# Values estimated by a neural network (not calculations)

With ML-r2SCAN, we obtain for Ga2 Ru1 in Pnnm, orthorhombic a vibrational Helmholtz free energy at 100 K of 29.7 meV per atom.